Machine-learning estimates, not calculations

| Crystal | Method | Remark | Result |
|---|---|---|---|
| Pt (111)/YSi (010) interface | estimated r²SCAN+rVV10 | this method has passed no lab check, and failed one on pairs that react | separation work 3.9 J/m^2 |
| film of Sr3P2O8 (01-12) on YN (100) | estimated r²SCAN+rVV10 | - | ideal work of separation (W_sep) 0.9 J/m^2 |
| film of YB2 (10-10) on cubic C (110) | estimated r²SCAN+rVV10 | this method failed a lab check: work of separation | ideal work of separation (W_sep) 5.3 J/m^2 |
| film of PrMg (100) on Cu3TaSe4 (110) | estimated r²SCAN+rVV10 | this method failed a lab check: work of separation | ideal work of separation (W_sep) 2.1 J/m^2 |
| CuZn (110)/YAlO3 (100) interface | estimated r²SCAN+rVV10 | this method failed a lab check: a work of adhesion's change between two substrates | separation work 1.1 J/m^2 |
| film of Sm (0001) on Nb3Au (100) | estimated r²SCAN+rVV10 | - | ideal work of separation (W_sep) 3.2 J/m^2 |
| film of Ta4N5 (100) on Th2N2Te (101) | estimated r²SCAN+rVV10 | this method failed a lab check: work of separation | ideal work of separation (W_sep) 1.9 J/m^2 |
| film of TiAlN2 (001) [rock salt (100)] on In (110) | estimated r²SCAN+rVV10 | - | ideal work of separation (W_sep) 1.3 J/m^2 |
| I41/amd CaCrO4(100) on I41/amd ThSiO4(100) | estimated r²SCAN+rVV10 | - | ideal work of separation (W_sep) 1.5 J/m^2 |
| film of Hf2S (0001) on Ca (111) | estimated r²SCAN+rVV10 | - | ideal work of separation (W_sep) 2.5 J/m^2 |
| CoAl (110)/SnO2 (100) interface | estimated r²SCAN+rVV10 | this method failed a lab check: a work of adhesion's change between two substrates | separation work 2.8 J/m^2 |
| film of hexagonal C (0001) on c-BN (100) | estimated r²SCAN+rVV10 | this method failed a lab check: work of separation | ideal work of separation (W_sep) 0.4 J/m^2 |
| film of Dy (0001) on Cu2ZnSiS4 (010) | estimated r²SCAN+rVV10 | this method failed a lab check: work of separation | ideal work of separation (W_sep) 1.9 J/m^2 |
| Pd (001)/B-terminated ScB2 (11−21) interface | estimated r²SCAN+rVV10 | this method has passed no lab check, and failed one on pairs that react | separation work 4.3 J/m^2 |
| film of bcc W (110) on GdAlO3 (001) | estimated r²SCAN+rVV10 | this method failed a lab check: work of separation | ideal work of separation (W_sep) 2.3 J/m^2 |
| Pnma Cr3C2(001) on I4/mcm Mo2B(001) | estimated r²SCAN+rVV10 | - | ideal work of separation (W_sep) 5.9 J/m^2 |
| film of ZrSiSe (001) on YbIn (110) | estimated r²SCAN+rVV10 | - | ideal work of separation (W_sep) 1.1 J/m^2 |
| film of FeCo (110) on Pt3Ge2 (100) | estimated r²SCAN+rVV10 | - | ideal work of separation (W_sep) 3.6 J/m^2 |
| film of MnPt (110) on Hf (10-10) | estimated r²SCAN+rVV10 | - | ideal work of separation (W_sep) 4.3 J/m^2 |
| film of Yb (111) on Mo3Ge (110) | estimated r²SCAN+rVV10 | - | ideal work of separation (W_sep) 2.7 J/m^2 |
| P63mc MgTe(10-10) on R-3m RbDyS2(11-20) | estimated r²SCAN+rVV10 | - | ideal work of separation (W_sep) 0.6 J/m^2 |
| film of NbRu (101) on trigonal GeO2 (10-11) | estimated r²SCAN+rVV10 | this method failed a lab check: work of separation | ideal work of separation (W_sep) 3.1 J/m^2 |
| Pm-3m Ba3SnO(100) on Fm-3m Rh(100) | estimated r²SCAN+rVV10 | - | ideal work of separation (W_sep) 2.8 J/m^2 |
| film of V5Si3 (110) on RuB2 (110) | estimated r²SCAN+rVV10 | - | ideal work of separation (W_sep) 4.9 J/m^2 |